Machine-learning estimates, not calculations

Crystal; Theory; Remark; Work of separation [J/m²]
C15 YPt2(111)/tetragonal YSi2(103); surrogate r2SCAN+rVV10; -; 2.97
hexagonal Ti3Se4(11-20)/tetragonal FeNi(100); surrogate r2SCAN+rVV10; -; 1.67
B2 HoMg(110)/hexagonal Dy(0001); surrogate r2SCAN+rVV10; -; 2.04
tetragonal MnO2(100)/tetragonal Ba3TiS5(001); surrogate r2SCAN+rVV10; -; 1.21
cubic ScSe(100)/zinc-blende ZnTe(100); surrogate r2SCAN+rVV10; this method failed a lab check: work of separation; 0.52
hexagonal AlN(11-20)/β-TeO3(01-12); surrogate r2SCAN+rVV10; -; 3.09
hexagonal Ni3N(0001)/cubic GaAs(111)B; surrogate r2SCAN+rVV10; this method failed a lab check: work of separation; 2.87
fcc Ni(100)/orthorhombic CaCl2(100); surrogate r2SCAN+rVV10; this method failed a lab check: work of separation; 0.72
CsCl-type YbPd(110)/β-Ta2N(10-10); surrogate r2SCAN+rVV10; -; 2.68
hexagonal MgB2(0001)/hexagonal YCu5(10-10); surrogate r2SCAN+rVV10; -; 3.99
trigonal Co2AlSi2(11-20)/fluorite-type NiSi2(110); surrogate r2SCAN+rVV10; -; 2.94
orthorhombic Ba3P4(100)/trigonal SrMg2N2(0001); surrogate r2SCAN+rVV10; -; 0.91